Surrogate-model predictions

P42/mnm CrO2(100) on Pm-3m Ni3Si(110) by ML-estimated r2SCAN+rVV10 -> work of separation 2.51 J/m²
hexagonal PtSb(10-10) on cubic LaRu2(100) by ML-estimated r2SCAN+rVV10 -> work of separation 2.54 J/m²
cubic calcium sulfide (100) on cubic lead selenide (100) by ML-estimated r2SCAN+rVV10 -> work of separation 0.38 J/m²
cubic aluminum(110) on hexagonal Nb3S4(11-20) by ML-estimated r2SCAN+rVV10 -> work of separation 1.16 J/m²